{"compound": "Mn7Np", "space_group": "Fm-3m, no. 225", "method": "ML-DFT-PBEsol", "formation energy [eV/atom]": 0.26}
{"compound": "Pt3Zn/Cd2SeTe (110) contact", "method": "ML-r2SCAN with HSE06 band edges", "remark": "this method failed a lab check", "electron barrier [eV]": -0.04}
{"compound": "amorphous Si–Mg–W–O (17.8 at.% Si, 15.2 at.% Mg, 4.1 at.% W and 63 at.% O)", "method": "ML-DFT-r2SCAN", "remark": "a learned potential made the glass", "static dielectric constant": 6.96}
{"compound": "Au3Cu4Mn", "space_group": "P4/mmm, no. 123", "method": "ML-DFT-r2SCAN", "bulk modulus [GPa]": 147}